Surrogate-model predictions

Within ML-r²SCAN+rVV10, P6/mmm HfB2(0001) on R-3m SrSn2As2(0001) is found to have a work of separation of 1.9 J/m².